Estimates for ideal, clean interfaces

We ran surrogate r²SCAN+rVV10 on P-3m1 PdTe2(0001) on 4H SiC(0001)A (remark: this method failed a lab check: work of separation) and found that its interfacial work of separation is 1.41 J/m2.
When the cubic Pd16S7(110)/orthorhombic Pd3S(110) interface is calculated with surrogate r²SCAN+rVV10, the interfacial work of separation is 2.69 J/m2.